# Neural-network predictions for known or invented materials (not first-principles results)

Crystal  Symmetry  Method  Electronic permittivity
B1 Ga3 O6  No. 62  ML-HSE06  3.55